Surrogate-model predictions

At the ML-predicted r2SCAN level, interstitial In [+3] in SiC in F-43m (3C) shows an energy barrier for diffusion (excluding formation) of 3.19 eV. At the surrogate HSE06 level, the nearest-neighbour configuration of Nb substituting for Hf and Se occupying one O site in monoclinic HfO2 in P21/c (remark: shallow levels aren't counted) shows a transition level above valence band (+5/+3) of 0.96 eV.